Approximate values: calculated results with some random noise added.

When an aluminum vacancy neighboring nitrogen substituting for oxygen in corundum (Al₂O₃) (remark: N_O–v_Al can rearrange into a lower defect) is treated with approximate HSE06, the acceptor ionization energy (0/-) is 2.97 eV.
The acceptor ionization energy (0/-) for gallium substituting for aluminum neighboring carbon substituting for nitrogen in AlN, according to approximate HSE06, is 2.39 eV.
According to approximate r2SCAN, the (-/2-) double acceptor level above the valence band for a substitutional indium atom neighboring a substitutional gallium atom in Ge equals 0.50 eV.
Estimated (-/2-) double acceptor level above the valence band for an oxygen vacancy neighboring magnesium substituting for silicon in α-quartz SiO₂ (P3₂21, no. 154) (approximate HSE06): 5.6 eV.
Applied to Li on Zn's site next to N on O's site in wurtzite ZnO (P63mc) (remark: the host may rearrange around Li_Zn–N_O(+4); the host may rearrange around Li_Zn–N_O(+2)), approximate PBE0 gives the (4+/2+) transition level above the valence band as about 0.27 eV.
Q: What is the approximate r2SCAN (-/2-) double acceptor level above the valence band for a vacancy of Mo next to interstitial H in 2H-MoS2 (P63/mmc)? A: 0.56 eV.
Using approximate HSE06, we find that the (-/2-) double acceptor level above the valence band for W on Mo's site next to a vacancy of Mo in 2H-MoS2 (P63/mmc) is 0.71 eV.
Here the (2+/+) double donor level above the valence band for an yttrium vacancy neighboring zirconium substituting for yttrium in cubic Y₂O₃ (remark: the host may rearrange around Zr_Y–v_Y(+2); the host may rearrange around Zr_Y–v_Y(+1)) is given by approximate r2SCAN as about 0.12 eV.
In the approximate r2SCAN description of a nitrogen vacancy neighboring an oxygen-on-nitrogen antisite in sinoite (Si₂N₂O), the (-/2-) double acceptor level above the valence band is about 4.7 eV.
If approximate PBE0 is used for La on Zr's site next to N on O's site in ZrSiO4 (I41/amd), the resulting (+/0) donor level above the valence band is about 1.93 eV.
This section concerns zirconium substituting for hafnium neighboring fluorine substituting for oxygen in ferroelectric orthorhombic HfO₂ (remark: some electrons of F_O–Zr_Hf(-3) may be the host's own), whose (0/3-) transition level above the valence band in approximate PBE0 is 6.19 eV.
What does approximate r2SCAN give for the acceptor ionization energy (0/-) of tin substituting for silicon neighboring nitrogen substituting for oxygen in low quartz (SiO₂)? 3.06 eV.
When oxygen substituting for nitrogen neighboring carbon substituting for nitrogen in AlN is treated with approximate HSE06, the (+/0) donor level above the valence band is 1.34 eV.
Approximate r2SCAN predicts the (+/0) donor level above the valence band for zirconium substituting for gallium neighboring iron substituting for gallium in β-Ga₂O₃ to be 2.78 eV.
For Cl on O's site next to a vacancy of Zn in wurtzite ZnO (P63mc), the (+/0) donor level above the valence band at the approximate HSE06 level of theory is about 0.2 eV.
The approximate r2SCAN result for the acceptor ionization energy (0/-) of a hydrogen interstitial neighboring a substitutional gold atom in Si is about 0.3 eV.
